Rough figures, taken from calculations and perturbed at random.

Going by approximate r2SCAN+rVV10 with HSE06 band edges, the VBM of GaSe relative to MoSTe for a vertical MoSTe/GaSe heterostructure of monolayers (remark: this method failed a lab check: barrier for holes) should be -1.57 eV.
The value we adopt for the approximate HSE06 with spin–orbit coupling VBM of In$_{0.5625}$Ga$_{0.4375}$As relative to GaAs$_{0.5}$Sb$_{0.5}$ of the Ga$_{0.4375}$In$_{0.5625}$As/GaSb$_{0.5}$As$_{0.5}$ heterojunction grown on InP(001) is about -0.53 eV.
Method: approximate r2SCAN+rVV10 with HSE06 band edges; property: CBM of phosphorene relative to SiH; structure: a vertical phosphorene/SiH heterostructure of monolayers; value: -1.16 eV.
Here the (-2/0) defect level above the top of the valence band for an aluminum-on-hafnium substitution complexed with an aluminum-on-hafnium substitution (AlHf–AlHf) in monoclinic hafnia is given by approximate PBE0 as about 1.97 eV.
